Machine-learning estimates, not calculations

We ran estimated r²SCAN+rVV10 on the monoclinic Zn3Mo2O9(10-2)/tetragonal ZnP2(001) interface and found that its work of separation is 0.56 J/m². We ran estimated r²SCAN+rVV10 on the tetragonal CoSn2(101)/cubic HfB12(110) interface and found that its work of separation is 2.57 J/m². When Hf(0001) on HfC(110) (rock salt structure) is calculated with estimated r²SCAN+rVV10 (remark: this method has passed no lab check, and failed one on pairs that react), the work of separation is 4.74 J/m². We ran estimated r²SCAN+rVV10 on the orthorhombic IrSi(011)/cubic Li2S(111) interface (remark: this method failed a lab check: work of separation) and found that its work of separation is 0.98 J/m². We ran estimated r²SCAN+rVV10 on P4/mmm TaRu(101) on I-42d AgAlTe2(101) (remark: this method failed a lab check: work of separation) and found that its work of separation is 1.94 J/m². We ran estimated r²SCAN+rVV10 on Pm-3m Ti3InN(100) on Fm-3m Ag(110) and found that its work of separation is 2.24 J/m². When Cmcm CrB(010) on P21/m TaSe3(001) is calculated with estimated r²SCAN+rVV10, the work of separation is 2.19 J/m². When the tetragonal NbPd3(112)/hexagonal YSi2(10-11) interface is calculated with estimated r²SCAN+rVV10, the work of separation is 2.99 J/m². We ran estimated r²SCAN+rVV10 on the palmierite-type Ba3P2O8(0001)/cubic SiC2N4(111) interface and found that its work of separation is 1.04 J/m². When the orthorhombic Cu3AsS4(010)/cubic SrF2(111) interface is calculated with estimated r²SCAN+rVV10, the work of separation is 0.28 J/m². We ran estimated r²SCAN+rVV10 on the tetragonal LaOBr(001)/cubic CsAu(100) interface and found that its work of separation is 0.38 J/m². When Fm-3m TaN(100) on Pnma BaCl2(001) is calculated with estimated r²SCAN+rVV10 (remark: this method failed a lab check: work of separation), the work of separation is 0.58 J/m². When the orthorhombic SrHfO3(010)/cubic SrO(100) interface is calculated with estimated r²SCAN+rVV10, the work of separation is 1.16 J/m². We ran estimated r²SCAN+rVV10 on C2/c Y2GeO5(20-1) on Cmcm CaSO4(001) and found that its work of separation is 1.03 J/m². We ran estimated r²SCAN+rVV10 on Nb(110) on a WC-terminated W2C(110) (ζ-Fe2N type) substrate (remark: this method has passed no lab check, and failed one on pairs that react) and found that its work of separation is 4.92 J/m². We ran estimated r²SCAN+rVV10 on the tetragonal TiSb2(112)/cubic LaPt2(111) interface and found that its work of separation is 2.71 J/m². We ran estimated r²SCAN+rVV10 on the orthorhombic BaCu2S2(101)/hexagonal YSF(0001) interface and found that its work of separation is 1.24 J/m². We ran estimated r²SCAN+rVV10 on the body-centered cubic W(110)/CrB-type TaB(001) interface and found that its work of separation is 5.48 J/m². We ran estimated r²SCAN+rVV10 on Pm-3m Ca3SnO(100) on Pm-3m CsCl(110) and found that its work of separation is 0.39 J/m². We ran estimated r²SCAN+rVV10 on the β-DyH2(111)/body-centered cubic K(110) interface and found that its work of separation is 0.49 J/m². We ran estimated r²SCAN+rVV10 on Ga(010) on a LiYF4(112) (scheelite type) substrate (remark: this method failed a lab check: a work of adhesion's change between two substrates) and found that its work of separation is 0.3 J/m². When Fm-3m Na2Te(111) on Fm-3m SnF3(100) is calculated with estimated r²SCAN+rVV10, the work of separation is 0.46 J/m². We ran estimated r²SCAN+rVV10 on the cubic perovskite RbCaF3(100)/rhombohedral Ga3PO7(11-20) interface and found that its work of separation is 1.53 J/m². We ran estimated r²SCAN+rVV10 on the hexagonal Mo2GaC(10-12)/orthorhombic TlF3(010) interface (remark: this method failed a lab check: work of separation) and found that its work of separation is 2.96 J/m².